crystal, space group, case, theory, heat of solution from its element [eV]
hexagonal Rh, P63/mmc, platinum dissolved at low concentration, ML-r2SCAN, -0.08